These calculated values have been blurred a little, so none is exact.

We report the approximate DFT (r2SCAN) barrier to long-range migration in three dimensions for diffusion of the N_Ge-V_Ge complex in Ge (1- charge state) (remark: At the lowest form or the saddle a carrier is only weakly bound, and spreads over much of the supercell) as about 2.5 eV.
The approximate PBE0 result for the transition level ε(0/−1) measured from the VBM of an In-on-Zr substitution in monoclinic ZrO2 is 0.92 eV.
At the approximate hybrid DFT (HSE06) level, the metastable transition level ε(+3/+2) measured down from the CBM for the F-S pair (F_O–S_O) in monoclinic Ga2O3 is 2.30 eV.
Turning to Tl substituting for Ge or Si at the interface of Ge grown on Si0.25Ge0.75(001) (1.59×10¹⁴ cm⁻²) (remark: the alloy is an ordered stand-in), the approximate DFT (r2SCAN) relative energy (Si site in the 2nd atomic layer of Si0.25Ge0.75 vs. main interface site) amounts to about 0.08 eV.
The VBO (AgYTe2 relative to RbO) obtained with approximate r2SCAN+rVV10 with HSE06 band edges for AgYTe2(100) [P-42_1m] on top of RbO(011) [Immm] is -0.62 eV.
As for the In-N pair (In_Ga–N_O) in monoclinic Ga2O3, the transition level ε(+1/0) measured from the VBM with approximate PBE0 comes out at about 1.91 eV.
The approximate DFT (r2SCAN) data give the migration barrier E_m in the [1 0 1] direction for vanadium interstitial migration in monoclinic ZrO2 (5+ charge state) as about 2.34 eV.
The table lists the approximate r2SCAN+rVV10 with HSE06 band edges VBO (Mg2SiO4 relative to YN) for Mg2SiO4(010) [Pnma] on top of YN(100) [Fm-3m] as about -3.1 eV.
For reference, the approximate hybrid DFT (HSE06) binding energy (neutral defects, positive = bound) for the Al-O pair (Al_C–O_C) in cubic C (Fd-3m, No. 227) is 4.99 eV.
In the approximate DFT (r2SCAN) description of Co Σ11(113) with O_i at GB site 1, the segregation energy normalized by the number of defects is -0.2 eV.
Question: For the Si0.46875Ge0.53125/Si0.875Ge0.125 heterojunction on a (110) Si substrate, what is the CBO (Si0.875Ge0.125 relative to Si0.46875Ge0.53125) in approximate HSE06 + SOC? Answer: about 0.12 eV.
According to approximate DFT (r2SCAN), the transition level ε(−1/−2) measured from the VBM for the vacancy-H pair (V_Ga–H_i) in GaAs (remark: v_Ga–H_i can rearrange into a lower defect) equals about 0.13 eV.
The approximate hybrid DFT (HSE06) result for the metastable transition level ε(+1/0) measured from the VBM of the H-H pair (H_i–H_i) in tetragonal ZrSiO4 (I4_1/amd, No. 141) is 1.87 eV.
